Estimates, from a fitted model

For each compound: ML-estimated bulk modulus [GPa]; ML-estimated shear modulus G [gigapascals]; ML-estimated highest Γ-point phonon frequency [meV]
Ti₂Sb₂O₉, 172 100 107
BSi₂ (P2₁/c, #14), 133 100 88.5
Cd₂Ge, 59 26 17.9
TaAs₀.₃₇₀₈Ni₀.₅₅₆₂, 215 90 39.0
La2Si4N6C (P21/c), 155 100 137
RbCr(GeO₃)₂, 92 47 112
ITaOCl₈, 11.2 6.2 96.7
Be3Al2Si6S18, 49.9 24 87.2
Ti₃C₂, 192 120 85.7
Ga₀.₀₁Al₀.₉₉As, 74 43 46.5
Ga1.75In0.25S3, 43.6 23 51.1
Ti₂ZnN MAX phase, 160 100 74.7
LaGa3P2H6O14, 84 46 322
Gd₅AgO₈, 135 59 77.7
Cu₄I₂O₉, 52 25 97.8
Ta₃Br₈, 21.5 13 34.7
Ni₃Sb₂O₈ (Cmce, #64), 186 80 94.7
RbBr₃ (rubidium tribromide), 8.1 4.3 29.2
Eu2BClN2 (P21/m), 56 27 148
CsInCr4Se8, 57 26 37.9
Al0.2Ge0.8 (Cmce), 66 40 40.4
K₃RbPt₂Br₉, 12.6 6.5 29.8
ZrNiTl, 125 59 27.6
HfNbBTi, 156 90 68.8